# Values estimated by a neural network for real and hypothetical materials (not calculations)

* WFe4Pb2 (Ibam): ML-DFT (r2SCAN) imaginary part of the interband dielectric function at 0.5 eV 58